Approximate values from a learned model for materials that may not exist:

formula & symmetry & case & functional & remark & formation energy with the Fermi level at midgap [eV] \\
\hline
Zn4Se3S & R3m, rhombohedral & N_Se defect, growth conditions most conducive to defect formation & ML-r2SCAN with HSE06 band edges & further charges may be stable & 1.5 \\
αII-vanadyl phosphate & - & N_O defect, growth conditions most conducive to defect formation & ML-r2SCAN+rVV10 with HSE06 band edges & further charges may be stable & 3.8 \\